Estimated by a model fitted to DFT

With ML-predicted hybrid DFT (HSE06), we obtain for the Cu-Ti pair (Cu_i–Ti_Hf) in m-HfO2 a binding energy of the complex for (Ti_Hf–Cu_i)[3-] formed from Ti_Hf[2-] + Cu_i[-] (positive = bound) of -0.08 eV.